Neural-network predictions for materials that may not exist (not calculations):

[ML-r2SCAN with HSE06 band edges] Cu2MgSnS4 [I-42m], Sn on Cu's site, in the growth that favours it most (remark: further charges may be stable): formation energy with Fermi level in mid gap = 1.96 eV
[ML-r2SCAN with HSE06 band edges] Au3Cu/GaAs(110) (remark: this method failed a lab check): electron barrier = 0.81 eV
[ML-r2SCAN+rVV10] Co2AsTe2 [P63/mmc]: plasma frequency = 3.83 eV
[ML-DFT-HSE06] (10-2)-oriented SrNi2(AsO4)2 surface [P-1], from the bulk band edges: ionization potential = 7.98 eV
[ML-DFT-HSE06] (101)-oriented KNdGeS4 surface [P21], from the bulk band edges (remark: 4f levels left out): ionization potential = 5.90 eV
[ML-r2SCAN+rVV10] La4Cu3Sb8 [I-42m]: formation energy = -0.88 eV per atom
[ML-DFT-r2SCAN] crystalline Au3V on amorphous HfO2 (remark: a learned potential made the glass): unrelaxed work of separation = 1.58 J/m²
[ML-r2SCAN+rVV10 with HSE06 band edges] film of cubic SmRh(100) on tetragonal ZnSnP2(110) (remark: this method failed a lab check; 4f levels left out): electron barrier = 0.86 eV
[ML-r2SCAN+rVV10] Sn(101) contact to 1L-MoTe2: unrelaxed work of separation = 0.40 J/m²
[ML-r2SCAN+rVV10] amorphous Si85Ti10Na5 oxide (remark: a learned potential made the glass): formation energy = -2.99 eV/atom
[ML-r2SCAN with HSE06 band edges] wurtzite-derived Mg2PN3, lithium substitutional on magnesium (remark: further charges may be stable): transition level above valence band (0/-1) = 0.73 eV
[ML-r2SCAN+U] BaLaFe2Ni9O18 [P-1]: bulk modulus = 157 GPa
[ML-DFT-HSE06] KNiBr3 [Pnma]: estimated band gap = 3.47 eV
[ML-DFT-r2SCAN] (11-1)-oriented Cs2Cd2Te3 surface [C2/c], from the bulk band edges: ionization potential = 4.23 eV
[ML-r2SCAN+rVV10] non-crystalline hafnium strontium niobium oxide (Sr/(Hf+Sr+Nb) = 0.3, Nb/(Hf+Sr+Nb) = 0.09) (remark: a learned potential made the glass): formation energy = -3.57 eV/atom
[ML-HSE06 with spin–orbit coupling] In0.625Al0.375As0.4375P0.5625/InAlP (In content 6.25%) heterojunction grown on GaAs(110) (remark: this method failed a lab check): electron barrier from the first layer into the second = -0.18 eV
[ML-r2SCAN+rVV10] LaRuGe [P4/nmm]: plasma frequency = 3.22 eV
[ML-r2SCAN with hybrid band edges] amorphous Al0.6Zr0.4O1.46N0.16/4H-SiC (remark: a learned potential made the glass; this method failed a lab check): electron barrier = 0.64 eV
[ML-DFT-r2SCAN] (010)-oriented Mg2InSbN4 surface [Pmn21]: ionization potential = 5.12 eV
[ML-r2SCAN+rVV10] PdPt2Sb2 [R-3m]: formation energy = -0.37 eV per atom
[ML-DFT-r2SCAN] Sr2CaSn3H6O12 [C2/m]: shear modulus = 39.3 GPa
[ML-DFT-HSE06] niobium trisulphide [P-1], nitrogen substitutional on sulfur (remark: further charges may be stable): transition level above valence band (0/-1) = 0.94 eV
[ML-DFT-r2SCAN] dichromium boride [Pnma]: estimated band gap = 0.00 eV
[ML-r2SCAN+rVV10] Ag(001) on a CaWO4(001) substrate (remark: this method failed a lab check): work of separation = 0.47 J/m²
[ML-DFT-r2SCAN] ScCu4ZnTa2 [R-3m]: estimated band gap = 0.00 eV
[ML-r2SCAN+rVV10] K2C4O2S2·2H2O [P21/c]: formation energy = -0.87 eV per atom
[ML-DFT-r2SCAN] CoIn2/AlGaN2(10-10): interface energy = 1.71 J/m²
[ML-DFT-r2SCAN] Ta2AlC/Si(100), with interfacial Ge: interface energy = 0.89 J/m²
[ML-DFT-r2SCAN] Sc2CoRh [P3m1]: shear modulus = 48.6 GPa
[ML-DFT-r2SCAN] film of Lu3La on amorphous HfSiO4 (remark: a learned potential made the glass): unrelaxed work of separation = 3.27 J/m²
[ML-DFT-r2SCAN] (001)-oriented Mo2MgMnO6 surface [P21/c]: ionization potential = 4.39 eV
[an ML model of a dielectric-dependent hybrid with spin–orbit coupling] LaInO3/BaSn0.25Ti0.75O3 on Ba0.5Sr0.5HfO3(001) (remark: this method failed a lab check): electron barrier from the first layer into the second = -1.48 eV